Rough figures, taken from calculations and perturbed at random.

For the complex formed by interstitial O and Si on the N site in β-Si3N4 (remark: Si_N–O_i can rearrange into a lower defect; the host may rearrange around O_i(-2)), the approximate HSE06 binding energy Eb (Si(N)[-] + O(i)[2-] → (Si(N)–O(i))[3-], energy cost of separating the pair) is about 0.03 eV.
Our approximate HSE06 estimate of the binding energy Eb (p-type limit, EF = Ev, energy cost of separating the pair) for a vacancy of Be next to a vacancy of Be in wurtzite BeO (P63mc) (remark: v_Be–v_Be(+2) can rearrange into a lower defect; v_Be–v_Be can rearrange into a lower defect) is -0.31 eV.
The approximate PBE0 result for the binding energy Eb (C(O)[0] + La(Hf)[-] → (C(O)–La(Hf))[-], energy cost of separating the pair) of C on O's site next to La on Hf's site in HfO2 (Pca21) is 0.79 eV.
In the case of the complex formed by a Si-for-La substitution and a Ge-for-La substitution in A-La2O3 (remark: some electrons of Ge_La–Si_La(-4) may be the host's own; Ge_La–Si_La(-4) may not be converged; the host may rearrange around Ge_La–Si_La(-4)), the binding energy Eb (n-type limit, EF = Ec, energy cost of separating the pair) from approximate HSE06 is -0.5 eV.
The binding energy Eb (F(O)[+] + Y(Hf)[-] → (F(O)–Y(Hf))[0], energy cost of separating the pair) obtained with approximate PBE0 for the complex formed by an Y-for-Hf substitution and a F-for-O substitution in polar orthorhombic HfO2 (Pca2_1, orthorhombic) is about 0.3 eV.
The approximate r2SCAN data give the binding energy Eb (N(O)[-] + Si(Ge)[0] → (N(O)–Si(Ge))[-], energy cost of separating the pair) for N on O's site next to Si on Ge's site in rutile GeO2 (P42/mnm) as about -0.26 eV.
For the binding energy Eb (P(Si)[+] + Zn(Si)[2-] → (P(Si)–Zn(Si))[-], energy cost of separating the pair) for P on Si's site next to Zn on Si's site in diamond cubic Si (Fd-3m), the approximate r2SCAN value is about 0.82 eV.
Modelling the complex formed by a W-for-In substitution and a N-for-O substitution in monoclinic ZnGaInO4 (P2/m, monoclinic, modeled as an ordered alloy) with approximate HSE06, one finds that the binding energy Eb (n-type limit, EF = Ec, energy cost of separating the pair) is about 1.4 eV.
This section concerns the complex formed by interstitial O and a Mg-for-Si substitution in β-Si3N4 (P6_3/m, hexagonal) (remark: Mg_Si–O_i(0) can rearrange into a lower defect; Mg_Si–O_i can rearrange into a lower defect), whose binding energy Eb (Mg(Si)[0] + O(i)[0] → (Mg(Si)–O(i))[0], energy cost of separating the pair) in approximate PBE0 is about 1.18 eV.
